Rb₃TlI₄ (011̄8) surface (R3̄m, rhombohedral)
functional: ML-r2SCAN+rVV10
ionisation energy: 5.50 eV

Ag₄KLiFe₂F₁₂ (R3̄m, rhombohedral)
functional: ML-r2SCAN+U
remark: without LO-TO splitting
highest Γ-point phonon frequency: 546 cm^-1

amorphous Sb12Ga11Se77
functional: ML-hybrid DFT (HSE06)
remark: a learned potential made the glass
estimated Eg excluding tail states: 1.62 eV

ZrO₂(100) [P4₂/nmc]/Bi₂MoO₆(100) [Pca2₁] interface
functional: ML-r2SCAN+rVV10 with HSE06 band edges
valence band lineup (ZrO₂ measured from Bi₂MoO₆): -0.35 eV